Machine-learning estimates, not calculations

With surrogate HSE06, we obtain for Al on C's site next to Pd on Si's site in 4H-SiC (P63mc) (remark: shallow levels aren't counted) an energy of the 0/-1 transition above the valence band top of 1.35 eV.
Calculations on the nearest-neighbour configuration of substitutional W on the Al site and a single O interstitial in α-Al2O3 with ML-estimated HSE06 (remark: shallow levels aren't counted) yield a +1/0 level relative to the VBM of 3.72 eV.
Calculations on migration of interstitial Cl in WS2 (P63/mmc) (bulk 2H, charge -1) with ML-r2SCAN yield a migration energy of 0.77 eV.
With ML-estimated HSE06, we obtain for Pt on Si's site next to interstitial N in diamond cubic Si (Fd-3m) an association energy for Pt_Si(0) + N_i(+1) → Pt_Si–N_i(+1) of 1.31 eV.
Calculations on a complex of Al in place of one Hf atom and a Fe atom occupying a Hf site in polar orthorhombic HfO2 with ML-estimated HSE06 yield a binding energy (positive if they attract) (Al_Hf(-1) + Fe_Hf(-2) → Al_Hf–Fe_Hf(-3)) of -0.11 eV.